These calculated values have been blurred a little, so none is exact

Q: What does approximate HSE06 give for the As_{Si}–Fᵢ center in 4H-silicon carbide?
A: The complex binding energy (As_{Si} (q = +1) + Fᵢ (q = -1) → (As_{Si}–Fᵢ) (q = 0), positive if bound) is 0.35 eV.